Every entry in this file is a machine-learned estimate of what the listed functional would return, not a calculated or measured result. Some random noise has been added.

At the surrogate HSE06 level, the neutral-state binding energy for the Cu_i defect with one Mo atom in an interstitial position as its nearest neighbour in Ge (Fd-3m) is about 0.87 eV.
Applied to the nearest-neighbour pair of Pd substituting for Si and In at a site normally held by Ge in SiGe, surrogate HSE06 gives the neutral-pair binding energy as about 0.6 eV.
The surrogate HSE06 defect binding energy (pair and separate parts all uncharged, positive means bound) for an interstitial Li atom and W at an interstitial site in adjacent positions in the SiGe (F-43m) lattice is 1.1 eV.
The surrogate HSE06 value of the incremental interstitial binding energy for S at an interstitial site added to a vacancy decorated with four B on adjacent substitutional sites in germanium (remark: all defects neutral) is about 4.77 eV.
For reference, the surrogate HSE06 trapping energy (energy released when the neutral cluster binds one more neutral interstitial) for one Pd atom in an interstitial position trapped by a dopant-vacancy complex of composition N3V in Si (Fd-3m) is about 1.9 eV.
For silicon containing interstitial C and Mn at a site normally held by Si as nearest neighbours, the binding energy (drop in energy from two distant neutral defects to one neutral pair) at the surrogate HSE06 level of theory is 2.7 eV.
For the interstitial binding energy (relative to the existing neutral cluster and a distant neutral interstitial, positive if bound) of one N atom in an interstitial position held at a cluster of two B substituted next to a vacancy in germanium, surrogate HSE06 yields about 3.4 eV.
Using surrogate HSE06, we find that the neutral-state binding energy for a single Zr atom replacing Ge with the V_Si defect as its nearest neighbour in SiGe is 2.8 eV.
